{"compound": "TaCaLaBaO6", "space_group": "F-43m", "method": "ML-r2SCAN shifted to the HSE06 gap", "predicted optical absorption onset relative to E_g [eV]": 0.28}
{"compound": "RbMgTiF6", "space_group": "Imma", "method": "ML-r2SCAN+U shifted to the HSE06 gap", "predicted optical absorption onset relative to E_g [eV]": 2.34}
{"compound": "C15H8SbCl2FO", "space_group": "Pc", "method": "ML-r2SCAN+rVV10 shifted to the HSE06 gap", "predicted optical absorption onset relative to E_g [eV]": 0.08}
{"compound": "Bi3La2As3S12", "space_group": "Pmn21", "method": "ML-r2SCAN shifted to the HSE06 gap + spin-orbit coupling", "predicted optical absorption onset relative to E_g [eV]": 0.17}
{"compound": "Pb2CrO7Te", "space_group": "P21/c", "method": "ML-r2SCAN shifted to the HSE06 gap", "predicted optical absorption onset relative to E_g [eV]": 0.08}
{"compound": "RuCaSrH6", "space_group": "F-43m", "method": "ML-r2SCAN shifted to the HSE06 gap + spin-orbit coupling", "predicted optical absorption onset relative to E_g [eV]": 0.38}
{"compound": "PbSn2Pa2Na3KS10", "space_group": "P-1", "method": "ML-r2SCAN+rVV10 shifted to the HSE06 gap", "predicted optical absorption onset relative to E_g [eV]": 0.24}
{"compound": "OsLi4H6", "space_group": "C2/c", "method": "ML-r2SCAN shifted to the HSE06 gap", "predicted optical absorption onset relative to E_g [eV]": 0.31}